Estimates, from a fitted model

Columns: ML-estimated band gap [eV]; ML-estimated static dielectric constant
NaTa$_3$(TiO$_6$)$_2$ is 3.42, 48.4
KBi$_3$O$_5$ is 2.77, 20.6
Sn$_3$Ga$_4$ is 0.52, 39.0
La$_2$Te$_3$Cu$_{0.0495}$Ag$_{0.0005}$ is 0.89, 22.4
Tm2Hg3Mn3Sn3S15 is 1.33, 20.1
Sc$_{0.9}$V$_{0.1}$N$_{0.87}$O$_{0.11}$ is 1.37, 26.8
CoCu$_2$SiSe$_4$ is 1.61, 12.2
Fe$_2$Mg(BO$_3$)$_2$ is 3.26, 9.2
RbGaW2S6 is 1.78, 9.7
CoIBr$_2$O$_2$ is 2.55, 6.5
BaBiClS$_2$ is 1.67, 27.7
K$_{0.3}$Au$_{0.7}$Cu$_2$SbS$_3$ is 1.39, 18.0
LiGa$_{0.8}$In$_{0.2}$Te$_2$ is 1.91, 9.5
AgHg$_2$AlSe$_2$S$_2$ is 1.39, 15.1
OsAsO is 1.51, 19.9
Sr$_2$SnO$_3$ is 2.73, 15.1
Ca$_9$V$_7$CuBiO$_{29}$ is 2.37, 10.9
Ca3Si0.77Ge0.23O is 0.83, 27.9
SrLuCuSe$_{2.76}$S$_{0.24}$ is 2.06, 13.9
AlB$_{11.88}$Ta$_{0.12}$ is 1.40, 15.1
La$_2$ClBrO$_2$ is 5.43, 13.6
CsCeS$_3$Hg is 2.48, 12.5
Sn0.41TePb0.59 is 0.09, 454
Al$_2$Cu$_2$O$_6$Sr is 2.33, 8.6
TlAu$_{0.96}$Fe$_{0.04}$F$_6$ is 2.77, 6.1
In$_3$HgS$_7$CuCo is 1.18, 13.9
CaSnGe$_2$O$_7$ is 4.75, 10.2
Al$_2$As$_4$MgSi is 1.98, 10.6
Ba$_2$LaTaO$_6$ is 4.48, 39.7
Cd$_{0.66}$In$_{0.34}$Se is 1.69, 10.6
Ge$_{0.9}$Ca$_{0.1}$Se is 1.25, 27.7
La0.3Y0.7F3 is 9.48, 10.3